At the ML-r2SCAN+rVV10 level, a Ca(001) coating on MoB$_2$(01−12) (rhombohedral MoB$_2$ type) (remark: this method failed a lab check) shows a work of separation of 2.49 J/m². According to ML-r2SCAN+rVV10, an AgMg(110) coating on SiO$_2$(101) (α-cristobalite structure) (remark: this method failed a lab check) has a work of separation of 0.25 J/m². At the ML-r2SCAN+rVV10 level, an In(101) coating on Bi$_2$O$_3$(−101) (bismite type) (remark: this method failed a lab check) shows a work of separation of 0.52 J/m². According to ML-r2SCAN+rVV10, a V(110) coating on NbN(110) (rock salt type) (remark: this method failed a lab check) has a work of separation of 4.79 J/m². According to ML-r2SCAN+rVV10, a Ta(110) coating on PbF$_2$(111) (fluorite type) (remark: this method failed a lab check) has a work of separation of 1.57 J/m². According to ML-r2SCAN+rVV10, a Rh(001) coating on CaCO$_3$(10−14) (calcite type) (remark: this method failed a lab check) has a work of separation of 0.88 J/m². At the ML-r2SCAN+rVV10 level, Re(0001) on SiC(11−20) (4H structure) (remark: this method failed a lab check) shows a work of separation of 3.57 J/m². At the ML-r2SCAN+rVV10 level, a Sn(100) coating on KCl(110) (rock salt type) (remark: this method failed a lab check) shows a work of separation of 0.26 J/m². At the ML-r2SCAN+rVV10 level, an In(101) coating on YAlO$_3$(001) (orthorhombic perovskite type) (remark: this method failed a lab check) shows a work of separation of 0.73 J/m². At the ML-r2SCAN+rVV10 level, a Cr(110) coating on OsB$_2$(210) (ruthenium diboride type) (remark: this method failed a lab check) shows a work of separation of 4.16 J/m². At the ML-r2SCAN+rVV10 level, CuPd(110) on LaGaO3(120) (orthorhombic perovskite structure) (remark: this method failed a lab check) shows a work of separation of 1.35 J/m². At the ML-r2SCAN+rVV10 level, Tl(0001) on Sc2O3(110) (bixbyite structure) (remark: this method failed a lab check) shows a work of separation of 0.60 J/m². At the ML-r2SCAN+rVV10 level, Re(0001) on Al-ended LiAlO2(101) (γ-LiAlO2 structure) (remark: this method failed a lab check) shows a work of separation of 1.73 J/m². At the ML-r2SCAN+rVV10 level, CuZn(110) on BaSO4(100) (baryte structure) (remark: this method failed a lab check) shows a work of separation of 0.42 J/m². According to ML-r2SCAN+rVV10, CuZn(110) on ZrO2(001) (baddeleyite structure) (remark: this method failed a lab check) has a work of separation of 0.96 J/m². According to ML-r2SCAN+rVV10, a Ni(001) coating on V-terminated SrVO$_3$(001) (cubic perovskite type) (remark: this method failed a lab check) has a work of separation of 2.31 J/m². At the ML-r2SCAN+rVV10 level, Au(111) on Pd-ended PdCoO2(0001) (delafossite structure) (remark: this method failed a lab check) shows a work of separation of 3.43 J/m². According to ML-r2SCAN+rVV10, Ir(111) on WSi2(001) (molybdenum disilicide structure) (remark: this method failed a lab check) has a work of separation of 4.97 J/m². According to ML-r2SCAN+rVV10, a Sb(0001) coating on LiYF$_4$(101) (scheelite type) (remark: this method failed a lab check) has a work of separation of 0.19 J/m². According to ML-r2SCAN+rVV10, an Ir(111) coating on TeO$_2$(100) (paratellurite type) (remark: this method failed a lab check) has a work of separation of 0.90 J/m². According to ML-r2SCAN+rVV10, a Pt(001) coating on B-terminated ZrB$_2$(0001) (aluminium diboride type) (remark: this method failed a lab check) has a work of separation of 5.13 J/m². At the ML-r2SCAN+rVV10 level, a Ba(110) coating on Mo$_2$C(111) (ζ-Fe2N type) (remark: this method failed a lab check) shows a work of separation of 2.04 J/m². According to ML-r2SCAN+rVV10, a Cu(111) coating on MgF$_2$(101) (rutile type) (remark: this method failed a lab check) has a work of separation of 0.49 J/m². According to ML-r2SCAN+rVV10, an Au(001) coating on Ti-terminated Ti$_2$GaC(0001) (211 MAX type) (remark: this method failed a lab check) has a work of separation of 4.45 J/m².